Estimated by a model fitted to DFT

| Compound | Theory | Remark | Work of separation W_sep [J m-2] |
|---|---|---|---|
| RbAgO(110)/BaS₃(100) stack | estimated r2SCAN+rVV10 | - | 0.41 |
| SiTe₂(0001)/Cs₂GeF₆(111) stack | estimated r2SCAN+rVV10 | this method failed a lab check: work of separation | 0.16 |
| Bi₄Se₃(0001)/LaN(100) stack | estimated r2SCAN+rVV10 | this method failed a lab check: work of separation | 0.72 |
| Na(100)/AlSb(100) stack | estimated r2SCAN+rVV10 | this method failed a lab check: work of separation | 1.16 |
| ZrTe₂(0001)/MgWO₄(010) stack | estimated r2SCAN+rVV10 | this method failed a lab check: work of separation | 0.27 |
| Fm-3m LaSe(100) on P42/mnm CrO2(100) | estimated r2SCAN+rVV10 | - | 2.87 |
| YNi₂(110)/Nb₂Se(001) stack | estimated r2SCAN+rVV10 | - | 2.48 |
| Ag(110)/ScPtSb(110) stack | estimated r2SCAN+rVV10 | this method failed a lab check: work of separation | 1.78 |
| P4/mbm Nb3B2(110) on Fm-3m K2S(110) | estimated r2SCAN+rVV10 | this method failed a lab check: work of separation | 1.11 |
| Fm-3m HfN(100) on P213 RuSi(100) | estimated r2SCAN+rVV10 | this method failed a lab check: work of separation | 3.66 |
| SiGe(110)/Pb₂O₃(100) stack | estimated r2SCAN+rVV10 | - | 2.2 |
| BeSiN₂(010)/ScTaO₄(010) stack | estimated r2SCAN+rVV10 | - | 2.58 |
| YGe₃(010)/YMg(110) stack | estimated r2SCAN+rVV10 | - | 2.73 |
| V₃Si(100)/ThGe(100) stack | estimated r2SCAN+rVV10 | - | 2.66 |
| RuO₂(100)/Li(110) stack | estimated r2SCAN+rVV10 | - | 3.51 |
| Fd-3m LuIr2(110) on I4/mmm TiGa3(112) | estimated r2SCAN+rVV10 | - | 3.99 |
| Pb(111) on Pd-ended PdCoO2(0001) (delafossite structure) | estimated r2SCAN+rVV10 | this method has passed no lab check, and failed one on pairs that react | 3.32 |
| Cs(110)/Ca₂PI(0001) stack | estimated r2SCAN+rVV10 | this method failed a lab check: work of separation | 0.29 |
| interface between K(110) and Pb-terminated PbTiO₃(100) | estimated r2SCAN+rVV10 | this method failed a lab check: a work of adhesion's change between two substrates | 0.53 |
| Zr₉S₂(101)/RbTmS₂(101̄4) stack | estimated r2SCAN+rVV10 | this method failed a lab check: work of separation | 1.64 |
| TaB₂(101̄2)/MgAu(110) stack | estimated r2SCAN+rVV10 | - | 2.48 |
| P21/c Pt5Se4(001) on F-43m TmNiSb(100) | estimated r2SCAN+rVV10 | this method failed a lab check: work of separation | 1.92 |
| Cd(0001) on HfSiO4(101) (zircon structure) | estimated r2SCAN+rVV10 | this method failed a lab check: a work of adhesion's change between two substrates | 0.82 |
| RuB₂(001)/Rb₂O(110) stack | estimated r2SCAN+rVV10 | this method failed a lab check: work of separation | 1.73 |
| Gd₂BiO₂(101)/FeCo(110) stack | estimated r2SCAN+rVV10 | - | 1.87 |
| Pb(100)/Sc₂Te₃(001) stack | estimated r2SCAN+rVV10 | this method failed a lab check: work of separation | 0.52 |
| Ni₂Si(101)/MgAu(100) stack | estimated r2SCAN+rVV10 | - | 2.7 |
| TaIrTe₄(001)/ScPt₃(100) stack | estimated r2SCAN+rVV10 | - | 1.6 |
| Fe₄N(111)/Sr₂ZnN₂(001) stack | estimated r2SCAN+rVV10 | this method failed a lab check: work of separation | 1.69 |
| GaAs(111)B/ThO₂(111) stack | estimated r2SCAN+rVV10 | - | 0.95 |
| P63/mmc Nb4AlC3(0001) on Fm-3m RbF(100) | estimated r2SCAN+rVV10 | this method failed a lab check: work of separation | 0.44 |
| Ti₄O₅(001)/RuAl(100) stack | estimated r2SCAN+rVV10 | - | 5.33 |